Surrogate-model predictions

When Mo_Hf-Zr_Hf in monoclinic hafnium dioxide in P21/c is calculated with surrogate hybrid DFT (HSE06), the pair binding energy (isolated defects minus complex) for EF = Ev + Eg/2 is -0.02 eV.
When Cl_S-Cr_i in molybdenite (molybdenum(IV) sulfide) in P63/mmc is calculated with ML-predicted hybrid DFT (HSE06), the pair binding energy (isolated defects minus complex) for n-type limit, EF = Ec is 0.53 eV.